- Ru5TaCa2B2 (No. 127): ML-DFT-r2SCAN Drude plasma frequency 3.90 eV
- Hf3YN4 (No. 194): ML-r2SCAN, from the Fermi surface direction-averaged plasma frequency 5.41 eV
- SnPt6La2B (No. 166): ML-DFT-r2SCAN Drude plasma frequency 3.27 eV
- Mn10HfSi2 (No. 63): ML-DFT-r2SCAN Drude plasma frequency 1.40 eV
- Al2RhFe (No. 123): ML-DFT-r2SCAN Drude plasma frequency calculated with r2SCAN 3.40 eV
- HfScGa2MoW (P-31m): ML-DFT-r2SCAN Drude plasma frequency 3.20 eV
- AlGa2Cu6 (No. 12): ML-DFT-r2SCAN Drude plasma frequency 7.73 eV
- Zn4K3F12 (No. 229): ML-DFT-r2SCAN Drude plasma frequency 1.77 eV